Machine-learning estimates, not calculations

Formula & System & Theory & Remark & Result \\
\hline
wurtzite GaN & nearest-neighbor pair of an extra, interstitial F atom and a Zr_Ga substitution & surrogate HSE06 & shallow levels aren't counted & ε(+2/+1) referenced to the valence band edge 0.22 eV \\
polar orthorhombic HfO2 & Ca on Hf's site next to Sr on Hf's site & ML-HSE06 & shallow levels aren't counted & 0/-2 charge-state transition energy above the VBM 1.28 eV \\
4H-SiC & Mg substituting for Si beside an As_Si substitution & ML-HSE06 & shallow levels aren't counted & thermodynamic 0/-1 level above the valence band 0.8 eV \\
α-quartz SiO2 & Mg on Si's site next to Y on Si's site & ML-predicted HSE06 & shallow levels aren't counted & transition level for +1/0 relative to the VBM 0.94 eV \\